Estimated by a model fitted to DFT

## cubic iron rhodium (100) on a tetragonal niobium arsenide (001) substrate
ML-r2SCAN+rVV10 results
work of separation: 4.4 J/m²

## cubic AuZn(111) on a CsCl-type TiRe(111) substrate
ML-r2SCAN+rVV10 results
work of separation: 4.4 J/m²

## P6/mmm YSi2(11-20) on I-42m Ag2BaGeS4(001)
ML-r2SCAN+rVV10 results
remark: this method failed a lab check: work of separation
work of separation: 0.6 J/m²

## Fm-3m Pb(100) on Fddd TiGe2(010)
ML-r2SCAN+rVV10 results
work of separation: 1.2 J/m²